Estimates for ideal, clean interfaces

RuAl₂(111) [Fddd] deposited on CaO(100) [Fm-3m]
functional: surrogate r2SCAN+rVV10
work of separation: 1.36 J/m²

Co(0001)–CaTiO₃(001) interface
functional: surrogate r2SCAN+rVV10
remark: this method failed a lab check: a work of adhesion's change between two substrates
work of separation: 1.22 J/m²

Li(110) [Im-3m] deposited on LiNbO₂(0001) [P6₃/mmc]
functional: surrogate r2SCAN+rVV10
remark: this method failed a lab check: work of separation
work of separation: 1.01 J/m²

AlTi₄N₃(0001) [P6₃/mmc] deposited on Rb₂PtC₂(11-20) [P-3m1]
functional: surrogate r2SCAN+rVV10
remark: this method failed a lab check: work of separation
work of separation: 1.57 J/m²

Pm-3m ScPd3(110) on Fd-3m ZrMo2(100)
functional: surrogate r2SCAN+rVV10
work of separation: 4.39 J/m²

Pbca HfO2(001) on Fm-3m YN(100)
functional: surrogate r2SCAN+rVV10
work of separation: 1.86 J/m²

CoAl(110) [Pm-3m] deposited on HfO₂(110) [Pca2₁]
functional: surrogate r2SCAN+rVV10
remark: this method failed a lab check: work of separation
work of separation: 1.94 J/m²

Mo₅Si₃(101) [I4/mcm] deposited on Sr₂Sn(100) [Pnma]
functional: surrogate r2SCAN+rVV10
remark: this method failed a lab check: work of separation
work of separation: 1.9 J/m²

Fe₃Al(100) [Fm-3m] deposited on TiNiSn(110) [F-43m]
functional: surrogate r2SCAN+rVV10
remark: this method failed a lab check: work of separation
work of separation: 3.44 J/m²

Pm-3m MgAg(110) on Pnma TiSi(210)
functional: surrogate r2SCAN+rVV10
work of separation: 1.97 J/m²

Co(10-11) [P6₃/mmc] deposited on InGaAs₂(100) [P-4m2] [zincblende (110)]
functional: surrogate r2SCAN+rVV10
remark: this method failed a lab check: work of separation
work of separation: 2.17 J/m²

Li(110) [Im-3m] deposited on LuIr₂(111) [Fd-3m]
functional: surrogate r2SCAN+rVV10
work of separation: 2.82 J/m²

Pm-3m NbO(100) on Pm-3m KZnF3(110)
functional: surrogate r2SCAN+rVV10
remark: this method failed a lab check: work of separation
work of separation: 1.38 J/m²

Pnma LaGaO3(001) on Pa-3 SrN2O6(110)
functional: surrogate r2SCAN+rVV10
work of separation: 0.71 J/m²

NdPt₂(110) [Fd-3m] deposited on LaCuO₃(11-20) [R-3c]
functional: surrogate r2SCAN+rVV10
work of separation: 4.25 J/m²

Bi₃Se₄(0001) [R-3m] deposited on NbSb₂(10-1) [C2/m]
functional: surrogate r2SCAN+rVV10
work of separation: 0.3 J/m²

P-3m1 Ta2C(01-11) on I4/mmm NbPd3(001)
functional: surrogate r2SCAN+rVV10
work of separation: 4.6 J/m²

C2/m Al2O3(100) on Pnnm RuAs2(010)
functional: surrogate r2SCAN+rVV10
work of separation: 0.5 J/m²

NdTe(100) [Fm-3m] deposited on MgAu(110) [Pm-3m]
functional: surrogate r2SCAN+rVV10
work of separation: 1 J/m²

Cmcm NaAlF4(010) on P42/nmc ZrO2(001)
functional: surrogate r2SCAN+rVV10
work of separation: 0.68 J/m²

Zr(0001) [P6₃/mmc] deposited on NbTe₄(110) [P4/mcc]
functional: surrogate r2SCAN+rVV10
work of separation: 2.46 J/m²

Ag(111) [Fm-3m] deposited on Pd₄Se(110) [P-42₁c]
functional: surrogate r2SCAN+rVV10
work of separation: 2.66 J/m²

Y₂BiO₂(103) [I4/mmm] deposited on LaAsTe(001) [Pnma]
functional: surrogate r2SCAN+rVV10
remark: this method failed a lab check: work of separation
work of separation: 0.93 J/m²

Sr₃GeO(100) [Pnma] deposited on ScF₃(110) [Pm-3m]
functional: surrogate r2SCAN+rVV10
work of separation: 0.76 J/m²